Estimated by a model fitted to DFT

## theta-aluminum oxide, N–Si defect pair (N_O–Si_O)
ML-estimated HSE06 results
remark: shallow levels aren't counted
donor level (+/0) above Ev: 3.57 eV

## baddeleyite (zirconium dioxide), Hf–S defect pair (Hf_Zr–S_O)
surrogate HSE06 results
remark: shallow levels aren't counted
acceptor level (0/-) above Ev: 5.07 eV

## wurtzite gallium nitride (P63mc), O–Mn defect pair (O_N–Mn_i)
ML-estimated HSE06 results
E_bind (> 0 is attractive) for EF at the CBM: 0.26 eV

## monoclinic gallium(III) oxide, complex of a C interstitial defect and a vanadium interstitial defect
ML-estimated HSE06 results
remark: shallow levels aren't counted
double donor level (2+/+) above Ev: 2.88 eV

## 4H-SiC (P63mc), Ti on Si's site next to interstitial Cl
ML-HSE06 results
remark: shallow levels aren't counted
acceptor level (0/-) above Ev: 2.5 eV

## rhombohedral LAO, Mn–Y defect pair (Mn_La–Y_La)
ML-estimated HSE06 results
remark: shallow levels aren't counted
acceptor level (0/-) below Ec: 3.24 eV

## wurtzite ZnO (P63mc), Ge on Zn's site next to Re on Zn's site
surrogate HSE06 results
remark: shallow levels aren't counted
double donor level (2+/+) above Ev: 2.04 eV

## fluorite-type cobalt disilicide, diffusion of the O_Si-V_Si complex
ML-predicted r2SCAN results
migration barrier: 2.13 eV

## ferroelectric orthorhombic hafnia, Mg–O defect pair (Mg_Hf–O_i)
surrogate HSE06 results
E_bind (> 0 is attractive) for Mg_Hf^{0} + O_i^{0} ⇌ (Mg_Hf-O_i)^{0}: 1.59 eV

## silicon-I, Se–Cr defect pair (Se_Si–Cr_i)
estimated HSE06 results
E_bind (> 0 is attractive) for Se_Si^{0} + Cr_i^{+} ⇌ (Se_Si-Cr_i)^{+}: 0.87 eV

## cuprite copper(I) oxide, Cl–S defect pair (Cl_O–S_O)
estimated HSE06 results
E_bind (> 0 is attractive) for Cl_O^{+} + S_O^{0} ⇌ (Cl_O-S_O)^{+}: -0.02 eV

## 2H-WSe2 (P63/mmc), O on Se's site next to O on Se's site
ML-predicted HSE06 results
E_bind (> 0 is attractive) for neutral pair from neutral constituents: 0.16 eV

## zircon-type hafnium silicate, As hopping between interstitial positions, singly positive
ML-HSE06 results
migration barrier: 0.53 eV

## quartz (silica) (P3221), C–Zn defect pair (C_Si–Zn_Si)
surrogate HSE06 results
remark: shallow levels aren't counted
double acceptor level (-/2-) above Ev: 3.2 eV

## zinc-blende gallium arsenide (F-43m), Hf–Mn defect pair (Hf_Ga–Mn_i)
ML-predicted HSE06 results
remark: shallow levels aren't counted
donor level (+/0) above Ev: 1.27 eV

## rock-salt magnesium oxide, diffusion of the I_O-V_O complex, singly positive
ML-r2SCAN results
migration barrier: 4.68 eV

## w-aluminum nitride, Ca–Na defect pair (Ca_Al–Na_Al)
estimated HSE06 results
E_bind (> 0 is attractive) for Ca_Al^{-} + Na_Al^{2-} ⇌ (Ca_Al-Na_Al)^{3-}: -0.98 eV

## InGaZnO4 (IGZO) (P2/m), Sn–Sr defect pair (Sn_In–Sr_Zn), ordered alloy
ML-HSE06 results
E_bind (> 0 is attractive) for EF at the CBM: 0.04 eV

## C (carbon) (Fd-3m), Pd–vacancy defect pair (Pd_C–V_C)
estimated HSE06 results
E_bind (> 0 is attractive) for Pd_C^{0} + V_C^{0} ⇌ (Pd_C-V_C)^{0}: 8.91 eV

## bixbyite In2O3 (Ia-3), C on In's site next to O on In's site
ML-estimated HSE06 results
E_bind (> 0 is attractive) for neutral pair from neutral constituents: 2 eV

## β-Si3N4 (P63/m), Sn on Si's site next to interstitial Cr
ML-HSE06 results
E_bind (> 0 is attractive) for Sn_Si^{2-} + Cr_i^{+} ⇌ (Sn_Si-Cr_i)^{-}: 2.31 eV

## BN (F-43m), Hf on B's site next to Ta on B's site
ML-HSE06 results
remark: shallow levels aren't counted
double donor level (2+/+) above Ev: 3.15 eV

## TaC (Fm-3m), Cu migration by the vacancy mechanism, rock-salt, on C's site, paired with a vacancy of C
ML-estimated r2SCAN results
migration barrier: 4.11 eV

## anatase titanium dioxide, Cu–F defect pair (Cu_Ti–F_O)
estimated HSE06 results
E_bind (> 0 is attractive) for EF at midgap: 0.55 eV

## C-type yttria, Cl–H defect pair (Cl_i–H_i)
ML-estimated HSE06 results
E_bind (> 0 is attractive) for EF at midgap: 0.8 eV

## wurtzite BeO (P63mc), N on O's site next to P on O's site
ML-predicted HSE06 results
remark: shallow levels aren't counted
transition level (0/2-) above Ev: 4.46 eV

## zircon (ZrSiO4), Al–C defect pair (Al_Zr–C_O)
ML-HSE06 results
E_bind (> 0 is attractive) for neutral pair from neutral constituents: 3.39 eV

## cubic Au (Fm-3m, cubic), nitrogen–vacancy pair moving on the gold sublattice, fcc
ML-estimated r2SCAN results
migration barrier: 0.45 eV

## ZnTe (F-43m), F on Te's site next to Ge on Zn's site
ML-estimated HSE06 results
remark: shallow levels aren't counted
transition level (+/-) above Ev: 1.57 eV

## rutile tin dioxide, Si–Cu defect pair (Si_Sn–Cu_i)
ML-estimated HSE06 results
E_bind (> 0 is attractive) for Si_Sn^{+} + Cu_i^{2+} ⇌ (Si_Sn-Cu_i)^{3+}: 0.56 eV

## 2H-MoS2 (P63/mmc), Be on Mo's site next to Na on Mo's site
ML-estimated HSE06 results
E_bind (> 0 is attractive) for Be_Mo^{2-} + Na_Mo^{-} ⇌ (Be_Mo-Na_Mo)^{3-}: 0.66 eV

## HfZrO4 (HZO) (Pc), Be–H defect pair (Be_Zr–H_i), ordered alloy
ML-predicted HSE06 results
E_bind (> 0 is attractive) for Fermi level at the host's own trapped hole's level: 0.68 eV